Machine-learning estimates, not calculations

{"formula": "I-42m Cu2CdSnTe4(101) on I41/amd TbPO4(100)", "xc": "ML-estimated r²SCAN+rVV10", "ideal work of separation [J m⁻²]": 0.39}
{"formula": "Pd(100) on Zr3Te(110)", "xc": "ML-estimated r²SCAN+rVV10", "ideal work of separation [J m⁻²]": 5.23}
{"formula": "PdHg(101) on KErTe2(10-14)", "xc": "ML-estimated r²SCAN+rVV10", "remark": "this method failed a lab check: work of separation", "ideal work of separation [J m⁻²]": 0.91}
{"formula": "R-3c Ni3C(11-23) on P63/mmc ScTe(10-11)", "xc": "ML-estimated r²SCAN+rVV10", "ideal work of separation [J m⁻²]": 2.9}